Estimates for ideal, clean interfaces

* P-3m1 Ni2In3(10-10) on Pm-3m Cu3Au(111): ML-estimated r²SCAN+rVV10 work of separation 2.61 J/m²
* film of rhombohedral Sb(0001) on rhombohedral PtCoO2(0001): ML-estimated r²SCAN+rVV10 work of separation 3.01 J/m²
* Cmcm Pd3Te2(010) on R-3m Bi2Te3(0001): ML-estimated r²SCAN+rVV10 (remark: this method failed a lab check: work of separation) work of separation 0.76 J/m²
* film of rhombohedral PdCoO2(0001) on hexagonal Be(10-10): ML-estimated r²SCAN+rVV10 work of separation 5.41 J/m²
* film of monoclinic MoTe2(001) on cubic YAg(110): ML-estimated r²SCAN+rVV10 work of separation 1.46 J/m²
* film of cubic Na2S(111) on cubic ZnSe(110): ML-estimated r²SCAN+rVV10 work of separation 0.3 J/m²
* film of cubic AcH2(110) on trigonal BaMg2P2(0001): ML-estimated r²SCAN+rVV10 (remark: this method failed a lab check: work of separation) work of separation 0.97 J/m²
* film of cubic YMg(100) on orthorhombic HfSi2(001): ML-estimated r²SCAN+rVV10 work of separation 2.8 J/m²
* film of trigonal Nd2O3(01-11) on trigonal MgAl2C2(0001): ML-estimated r²SCAN+rVV10 work of separation 1.14 J/m²
* film of orthorhombic CuTe(001) on cubic LuMg(110): ML-estimated r²SCAN+rVV10 work of separation 1.82 J/m²
* film of trigonal BeF2(10-10) on monoclinic HgCdO2(11-1): ML-estimated r²SCAN+rVV10 work of separation 1.03 J/m²
* film of cubic CoAl(100) on cubic FeCo(110): ML-estimated r²SCAN+rVV10 work of separation 4.64 J/m²
* P63/mmc Ti(10-10) on P-1 In4Sn3O12(001): ML-estimated r²SCAN+rVV10 (remark: this method failed a lab check: work of separation) work of separation 4.81 J/m²
* film of cubic CsCl(100) on cubic GaAs(110): ML-estimated r²SCAN+rVV10 work of separation 0.52 J/m²
* Fm-3m Li2Se(111) on R-3m KErTe2(11-20): ML-estimated r²SCAN+rVV10 work of separation 0.39 J/m²
* Cmme Pb2OClF(010) on Pmc21 InGaN2(100) [wurtzite (11-20)]: ML-estimated r²SCAN+rVV10 work of separation 0.82 J/m²
* film of cubic NiAl(110) on hexagonal Os(10-11): ML-estimated r²SCAN+rVV10 work of separation 4.65 J/m²
* film of cubic PrMg2(100) on cubic Cs2GeF6(110): ML-estimated r²SCAN+rVV10 (remark: this method failed a lab check: work of separation) work of separation 1.05 J/m²
* film of tetragonal NbIr(101) on cubic Pd16S7(110): ML-estimated r²SCAN+rVV10 work of separation 3.55 J/m²
* film of tetragonal NbBO4(100) on rhombohedral AgScO2(0001): ML-estimated r²SCAN+rVV10 work of separation 0.93 J/m²
* film of cubic VN(100) on orthorhombic RuP2(010): ML-estimated r²SCAN+rVV10 (remark: this method failed a lab check: work of separation) work of separation 1.69 J/m²
* Sb(0001) coating on V-terminated A15-structured V3Si(111): ML-estimated r²SCAN+rVV10 (remark: this method has passed no lab check, and failed one on pairs that react) work of separation 2.57 J/m²
* film of hexagonal Ti2InN(0001) on tetragonal Ni2B(101): ML-estimated r²SCAN+rVV10 work of separation 5.18 J/m²
* film of cubic RuAl(100) on cubic AlAs(110): ML-estimated r²SCAN+rVV10 (remark: this method failed a lab check: work of separation) work of separation 3.99 J/m²
* film of tetragonal Zr2Si(001) on cubic BAs(100): ML-estimated r²SCAN+rVV10 (remark: this method failed a lab check: work of separation) work of separation 3.53 J/m²
* film of SiC(111)A [F-43m] on rhombohedral MoS2(0001): ML-estimated r²SCAN+rVV10 work of separation 1 J/m²
* R-3m B(10-11) on Pnma Ca2Ge(100): ML-estimated r²SCAN+rVV10 work of separation 2.54 J/m²
* film of tetragonal Nb5Si3(110) on monoclinic ScTaO4(010): ML-estimated r²SCAN+rVV10 (remark: this method failed a lab check: work of separation) work of separation 1.93 J/m²
* film of hexagonal Er(0001) on trigonal Ta2N(10-10): ML-estimated r²SCAN+rVV10 work of separation 3.53 J/m²
* film of cubic HoMg(100) on cubic V(100): ML-estimated r²SCAN+rVV10 work of separation 2.79 J/m²
* film of orthorhombic TaIrTe4(001) on cubic PdCu3(100): ML-estimated r²SCAN+rVV10 work of separation 1.25 J/m²
* Pm-3n V3Ge(111) on P-62m Pd2Si(0001): ML-estimated r²SCAN+rVV10 work of separation 4.65 J/m²